Machine-learning estimates, not calculations

{"formula": "4H-CSi", "case": "vacancy-mediated Mo diffusion on the Si sublattice, -1 charge state", "xc": "surrogate DFT-HSE06", "migration barrier [eV]": 4.07}